Learned estimates of DFT results for real and hypothetical materials (not simulated directly)

When the interface of β-Al$_{1.5}$Ga$_{0.5}$O$_3$ with β-Al$_{0.75}$Ga$_{1.25}$O$_3$, coherently strained to (001)-oriented β-Ga$_2$O$_3$ is calculated with an ML model of a dielectric-dependent hybrid + spin-orbit coupling (remark: this method failed a lab check), the CBM of the second layer relative to the first layer is -0.64 eV.
We ran ML-r2SCAN+U on a learned potential's paths on migration of the manganese interstitial in Ti$_2$MnGe$_2$O$_8$ (space group P2$_1$2$_1$2$_1$) (ion charge: 2, path: the easiest) and found that its migration energy is 1.34 eV.
When Na3CuTa4O12 (space group R3) is calculated with ML-GW (G0W0 from r2SCAN), the predicted E$_{gap}$ is 1.94 eV.
When a dilute Sc solute in Mg (space group Fm-3m) is calculated with ML-DFT (r2SCAN), the solution enthalpy referenced to the pure solute element is 0.13 eV.